Output of a DFT surrogate for real and hypothetical materials:

ML-r²SCAN+rVV10 run on a-Si0.51B0.31Nb0.18O1.935 (remark: a learned potential made the glass) finished: E = 47.4 GPa
ML-r²SCAN+rVV10 run on amorphous Fe70P16Al14 oxide (remark: a learned potential made the glass) finished: E = 87 GPa
ML-r²SCAN+rVV10 run on amorphous Te65Ba35 oxide (remark: a learned potential made the glass) finished: E = 32.9 GPa
ML-r²SCAN+rVV10 run on a-Ge0.36Te0.04Se0.6 (remark: a learned potential made the glass) finished: E = 18.9 GPa
ML-r²SCAN+rVV10 run on a-LaBBaOxNy (La:B:Ba = 58:28:14, O:N = 81:19) (remark: a learned potential made the glass) finished: E = 62 GPa
ML-DFT (r2SCAN) run on a-Co0.3Fe0.18P0.52 (remark: a learned potential made the glass; the modulus is about 15% above a fully relaxed glass's) finished: E = 158 GPa
ML-DFT (r2SCAN) run on Co0.42Zr0.25Al0.06B0.27 metallic glass (remark: a learned potential made the glass; the modulus is about 15% above a fully relaxed glass's) finished: E = 162 GPa
ML-r²SCAN+rVV10 run on amorphous Si68W32 oxide (remark: a learned potential made the glass) finished: E = 48.3 GPa
ML-r²SCAN+rVV10 run on a-Ga0.43Sn0.29In0.28O1.65 (remark: a learned potential made the glass) finished: E = 120 GPa
ML-r²SCAN+rVV10 run on a-C-H (6 at.% H, balance C, mass density 2.717 g cm⁻³) (remark: a learned potential made the glass) finished: E = 496 GPa
ML-r²SCAN+rVV10 run on a-Ge0.47Te0.26S0.27 (remark: a learned potential made the glass) finished: E = 29.6 GPa
ML-r²SCAN+rVV10 run on amorphous Zr44Si37Y19 oxynitride with 47% N (remark: a learned potential made the glass) finished: E = 136 GPa
ML-r²SCAN+rVV10 run on amorphous Al24Te18Se58 (remark: a learned potential made the glass) finished: E = 23.3 GPa
ML-r²SCAN+rVV10 run on a-Ta0.6W0.4O2.7 (remark: a learned potential made the glass) finished: E = 60 GPa
ML-DFT (r2SCAN) run on W0.56Fe0.27B0.17 metallic glass (remark: a learned potential made the glass; the modulus is about 15% above a fully relaxed glass's) finished: E = 223 GPa
ML-r²SCAN+rVV10 run on amorphous B54Al18Si16Zr12 oxide (remark: a learned potential made the glass) finished: E = 55 GPa